orthorhombic DyThNi4 (Pmmm) by ML-DFT (r2SCAN) => reflection dip wavelength λ_dip 524 nm
Ti2Pt2Cu2InGa (P-4m2) by ML-DFT (r2SCAN) => reflection dip wavelength λ_dip 466 nm
cubic Sc6Au2ON (Fm-3m) by ML-DFT (r2SCAN) => reflection dip wavelength λ_dip 513 nm
Al5Ru4Zn (P4/mmm) by ML-DFT (r2SCAN) => reflection dip wavelength λ_dip 591 nm
tetragonal CaMoSi (P4/nmm) by ML-DFT (r2SCAN) => reflection dip wavelength λ_dip 516 nm
trigonal SrAu2AlGa2 (P-3m1) by ML-DFT (r2SCAN) => reflection dip wavelength λ_dip 495 nm
Y2GaSi (P21/m) by ML-DFT (r2SCAN) => reflection dip wavelength λ_dip 647 nm
tetragonal La2Y4GaCu2Si (P4/mbm) by ML-DFT (r2SCAN) => reflection dip wavelength λ_dip 467 nm
orthorhombic Sr4MnZn (Pnnn) by ML-DFT (r2SCAN) => reflection dip wavelength λ_dip 464 nm
orthorhombic Ca3MgIn2 (Cmmm) by ML-DFT (r2SCAN) => reflection dip wavelength λ_dip 605 nm
orthorhombic La4Zr6Ge5As4 (Amm2) by ML-DFT (r2SCAN) => reflection dip wavelength λ_dip 535 nm
orthorhombic IrNiRhPd (Pmmm) by ML-DFT (r2SCAN) => reflection dip wavelength λ_dip 449 nm
orthorhombic Sc6Si5Ru (Cmmm) by ML-DFT (r2SCAN) => reflection dip wavelength λ_dip 457 nm
La3Pt2Ge4 (C2/m) by ML-DFT (r2SCAN) => reflection dip wavelength λ_dip 507 nm
orthorhombic Ba2ZnAuAl4 (Amm2) by ML-DFT (r2SCAN) => reflection dip wavelength λ_dip 583 nm
trigonal Hg3NbF6 (P-31m) by ML-r2SCAN+rVV10 => reflection dip wavelength λ_dip 486 nm
tetragonal Sr4Au4N (I4/mmm) by ML-DFT (r2SCAN) => reflection dip wavelength λ_dip 449 nm
tetragonal Y2LaPt2 (P4/mbm) by ML-DFT (r2SCAN) => reflection dip wavelength λ_dip 420 nm
tetragonal YVSn (P4/nmm) by ML-DFT (r2SCAN) => reflection dip wavelength λ_dip 498 nm
YNiPSe (R3m) by ML-DFT (r2SCAN) => reflection dip wavelength λ_dip 490 nm
tetragonal Ca3Ti15ZnIn3 (P42/mmc) by ML-DFT (r2SCAN) => reflection dip wavelength λ_dip 448 nm
orthorhombic Ga8Cu2Pt3Au3 (Cmmm) by ML-DFT (r2SCAN) => reflection dip wavelength λ_dip 552 nm
tetragonal ScZr2VN4 (I4/mmm) by ML-DFT (r2SCAN) => reflection dip wavelength λ_dip 430 nm
YPb2Si (Pnma) by ML-DFT (r2SCAN) => reflection dip wavelength λ_dip 493 nm
tetragonal Sr3Cu2Rh4O3 (I-4) by ML-DFT (r2SCAN) => reflection dip wavelength λ_dip 507 nm
tetragonal LaAuPb3 (I4mm) by ML-DFT (r2SCAN) => reflection dip wavelength λ_dip 497 nm
orthorhombic La6Ir5Ag (Cmmm) by ML-DFT (r2SCAN) => reflection dip wavelength λ_dip 509 nm
monoclinic Y2Ga2Al (C2/m) by ML-DFT (r2SCAN) => reflection dip wavelength λ_dip 529 nm
orthorhombic MnAlIn3Si3Pd4 (C2221) by ML-DFT (r2SCAN) => reflection dip wavelength λ_dip 555 nm
orthorhombic ZrGaFe4Pt (Iba2) by ML-DFT (r2SCAN) => reflection dip wavelength λ_dip 451 nm
tetragonal PrRh2Zn4 (P42/mnm) by ML-DFT (r2SCAN) => reflection dip wavelength λ_dip 499 nm
Lu5Si2Bi2 (Cmce) by ML-r2SCAN+rVV10 => reflection dip wavelength λ_dip 444 nm